# Properties predicted by machine learning for materials that may not exist (not simulated directly)

Calculations on PbSnO3/La0.5Y0.5Sc0.5In0.5O3 on BiYO3(001) with an ML model of a dielectric-dependent hybrid + spin-orbit coupling (remark: this method failed a lab check) yield a valence band step from La0.5Y0.5Sc0.5In0.5O3 to PbSnO3 of 0.6 eV.

Calculations on Nb3GaFe2P6O27 (space group R3) with ML-r2SCAN+U yield a modulus of rigidity (G) of 53 GPa.

Calculations on Ga2PbBr8 (space group C2/m) with ML-r2SCAN+rVV10 yield a predicted Eg of 3.4 eV.

With ML-r2SCAN+rVV10, we obtain for Zr5TaC6 (space group C2/m) a K0 of 254 GPa.

With ML-HSE06 + spin-orbit coupling, we obtain for the GeSn (Sn fraction 0.03125)/ZnMgSe (Zn fraction 0.75) interface on a (001) InP substrate (remark: this method failed a lab check) a valence band step from Zn0.75Mg0.25Se to Ge0.96875Sn0.03125 of 1.7 eV.

With ML-r2SCAN+U+rVV10, we obtain for ScGa3O6 (space group Cm) a formation enthalpy of -2.6 eV atom⁻¹.

Calculations on amorphous Si48N39H6C7 at 2.537 g/cm³ with ML-r2SCAN+rVV10 (remark: a learned potential made the glass) yield a formation energy relative to the pure elements of -0.6 eV atom⁻¹.

With ML-DFT (r2SCAN), we obtain for the Si(110)/YRh5 interface, with segregated Se an interface energy per unit area of -2.9 J/m2.

Calculations on Rh2ErO4Cl (space group P4/mmm) with ML-DFT (r2SCAN) yield a low-frequency dielectric constant of 14.

With ML-r2SCAN+rVV10, we obtain for amorphous B0.45Si0.31La0.24O1.655 (remark: a learned potential made the glass) a formation energy relative to the pure elements of -3.0 eV atom⁻¹.

With ML-DFT (r2SCAN), we obtain for PdTi9Sc8B36 (space group R-3m) a modulus of rigidity (G) of 226 GPa.

Calculations on CsNa2SbSe4 (space group I-42m) with ML-r2SCAN+rVV10 yield a modulus of rigidity (G) of 8 GPa.

Calculations on ZrCeNa2K2S6 (space group C2/c) with ML-DFT (r2SCAN) yield a modulus of rigidity (G) of 22 GPa.

With ML-r2SCAN+D3, we obtain for amorphous Ga0.12Ge0.25Te0.1Se0.53 (remark: a learned potential made the glass) an energy of formation (E_form) of -0.3 eV atom⁻¹.

Calculations on amorphous Ti52Ni48 oxide with ML-r2SCAN+rVV10 (remark: a learned potential made the glass) yield a formation energy relative to the pure elements of -2.7 eV atom⁻¹.

With ML-DFT (r2SCAN), we obtain for Sr3HfO5 (space group P4/ncc) a K0 of 76 GPa.

With ML-HSE06 + spin-orbit coupling, we obtain for the Al0.5625Ga0.4375As0.375Sb0.625/InAlAs (In fraction 0.1875) interface on a (001) InP substrate (remark: this method failed a lab check) a valence band step from In0.1875Al0.8125As to Al0.5625Ga0.4375As0.375Sb0.625 of 0.7 eV.

With ML-DFT (r2SCAN), we obtain for the (211) surface of PbRu3Si (space group Pm-3m) a γ_surf of 1.5 J/m2.

Calculations on amorphous Si51Mg24Al12La13 oxide with ML-DFT (r2SCAN) (remark: a learned potential made the glass) yield a predicted bandgap with tail states of 4.4 eV.

Calculations on the Os(10-10)–ML WSi2N4 interface with ML-r2SCAN+rVV10 with HSE06 band edges (remark: this method failed a lab check) yield an electron barrier height of 1.1 eV.

With ML-DFT (r2SCAN), we obtain for Pd5NiSc2 (space group Pbam) a formation enthalpy of -0.8 eV atom⁻¹.

With ML-r2SCAN with HSE06 band edges, we obtain for a hydrogen interstitial defect in ZrF4 (space group P21/c) (remark: further charges may be stable) a (1+/0) charge transition level above the VBM of 6.4 eV.

Calculations on MgB2C2 (space group Pnnm) with ML-DFT (r2SCAN) yield an average lattice thermal conductivity κL at room temperature without isotope scattering (Boltzmann transport equation, r2SCAN) of 52 W/m-K.

With ML-DFT (r2SCAN), we obtain for TaAg3Se4 (space group Pmmn) a hole effective mass mh* of 0.8 mₑ.

Calculations on Ir3Re/amorphous ZrO2 with ML-DFT (r2SCAN) (remark: a learned potential made the glass; this method failed a lab check) yield an effective metal work function of 4.7 eV.

Calculations on a substitutional nickel impurity at the strontium site in SrCN2 (space group R-3m) with ML-hybrid DFT (HSE06) (remark: further charges may be stable) yield an acceptor ionization energy (0/1-) of 2.7 eV.

With ML-r2SCAN+rVV10, we obtain for LiBaSbSe3 (space group P21/m) an average electron effective mass of 0.4 mₑ.

Calculations on amorphous Al0.92Mg0.08O1.46 with ML-r2SCAN+rVV10 (remark: a learned potential made the glass) yield an E of 157 GPa.

Calculations on a Ti(0001)/CoSi2(111) stack with ML-r2SCAN+rVV10 (remark: this method failed a lab check) yield an ideal work of separation (W_sep) of 4.6 J/m2.

With ML-r2SCAN+rVV10, we obtain for amorphous Si0.69Zn0.31O1.69 (remark: a learned potential made the glass) a density ρ of 2.9 g/cm^3.

With ML-DFT (r2SCAN), we obtain for TiGe (space group Pnma) (remark: without LO-TO splitting) a highest phonon wavenumber at q = 0 (without LO–TO splitting) of 314 1/cm.

With ML-DFT (r2SCAN), we obtain for amorphous Ti39H57Ni4 at 2.156 g/cm³ (remark: a learned potential made the glass) a static dielectric constant ε0 of 16.